Estimated by a model fitted to DFT

formula & space group & case & functional & remark & result \\
\hline
BN & P63/mmc & I_N with a neighbouring V_N carrying total charge -1, hexagonal & ML-predicted r2SCAN & - & migration barrier 5.73 eV \\
Al2O3 & C2/m & +1 state of F in interstitial configuration, θ-phase & ML-r2SCAN & - & migration barrier 1.31 eV \\
β-Ga2O3 & - & complex of the C_i defect and Ca on the Ga sublattice at nearest-neighbour separation & ML-HSE06 & - & binding energy in the neutral charge state 3.28 eV \\
silicon & - & N on the Si sublattice next to interstitial K & ML-predicted HSE06 & - & binding energy of the neutral pair 1.43 eV \\
GeO2 & - & As(i) in the +3 charge state, rutile & ML-predicted r2SCAN & - & hopping barrier for long-range diffusion 1.81 eV \\
4H-silicon carbide & - & complex of an interstitial vanadium atom and Cl replacing Si & estimated hybrid DFT (HSE06) & shallow levels aren't counted & transition level above valence band (0/-1) 2.6 eV \\
2H-MoS2 & - & interstitial Li in the first coordination shell of substitutional Se on the S site & ML-estimated HSE06 & - & binding energy (Fermi level at the conduction band's bottom) -0.08 eV \\
monoclinic HfO2 & - & nearest-neighbour pair of the Ta_Hf substitutional defect and an extra Be atom between lattice sites & ML-HSE06 & shallow levels aren't counted & distance of the -1/-2 level below the conduction band 0.1 eV \\
hafnon, HfSiO4 & - & Mg substituting for Si next to Mg at a Si site & ML-HSE06 & shallow levels aren't counted & ε(-2/-3) above the valence band maximum 2.38 eV \\
C & Fd-3m & S migration by the vacancy mechanism, diamond-cubic, on C's site, paired with a vacancy of C, charge +2 & ML-predicted HSE06 & - & energy barrier for diffusion (excluding formation) 8.06 eV \\
wurtzite GaN & - & nearest-neighbor pair of Lu in place of one Ga atom and substitutional C on the N sublattice & ML-estimated HSE06 & - & binding energy evaluated at mid-gap -0.42 eV \\
wurtzite AlN & - & vacancy on the Al sublattice directly beside Fe on the Al sublattice & ML-estimated HSE06 & - & binding energy of the 0 complex 0.27 eV \\
HfZrO4 & Pc & nearest-neighbour configuration of one La atom in place of a host Hf atom and Sc occupying one Hf site, an ordered alloy & estimated HSE06 & - & pair binding energy (La_Hf(+1) + Sc_Hf(+1) → La_Hf–Sc_Hf(+2)) 1.01 eV \\
ZnTe & F-43m & single Zr atom replacing Zn and a single Si atom replacing Zn side by side & surrogate HSE06 & - & binding energy (positive if they attract) (Fermi level at the conduction band's bottom) 0.26 eV \\
bixbyite In2O3 & - & I on O's site next to interstitial F & ML-predicted HSE06 & - & neutral-state association energy 2.39 eV \\
monoclinic ZrO2 & - & Lu in interstitial configuration in charge state +1 & surrogate r2SCAN & - & hopping barrier for long-range diffusion 2.29 eV \\
BeO & P63mc & W migration by the interstitial mechanism, wurtzite, charge +2 & estimated r2SCAN & - & hopping barrier for long-range diffusion 2.26 eV \\
β-Si3N4 & - & Sr-on-Si substitution immediately neighbouring Br substituting for N & ML-predicted HSE06 & - & energy released by the reaction Br_N(+2) + Sr_Si(-2) → Br_N–Sr_Si(0) 3.29 eV \\
diamond-cubic Ge & Fd-3m & B on Ge's site next to O on Ge's site & ML-HSE06 & - & neutral complex dissociation energy 0.73 eV \\
anatase TiO2 & - & Y on Ti's site next to interstitial Na & ML-predicted HSE06 & shallow levels aren't counted & transition level above valence band (+2/+1) 0.85 eV \\
alpha-quartz SiO2 & - & N_O substitutional defect next to Ca substituting for Si & surrogate HSE06 & shallow levels aren't counted & transition level for -1/-2 relative to the VBM 4.86 eV \\
Si2N2O & - & P on interstitial sites in charge state +3, orthorhombic & estimated r2SCAN & - & energy barrier for diffusion (excluding formation) 1.38 eV \\
SiGe, ordered as zinc blende (the real alloy is random) & - & As_Si-N_Si complex & estimated HSE06 & - & Fermi-level-dependent binding energy at the conduction band's bottom 0.55 eV \\